# Properties predicted by machine learning for materials that may not exist (not first-principles results)

ML-r2SCAN+rVV10 gives P4/mmm CoPt(001) on Amm2 BaTiO3(100) (remark: this method failed a lab check) a work of separation W$_{sep}$ of 2.24 J/m2. ML-r2SCAN+rVV10 predicts that SnTe(111) on top of CoAl(111) (remark: this method failed a lab check) has a work of separation W$_{sep}$ of 2.59 J/m2.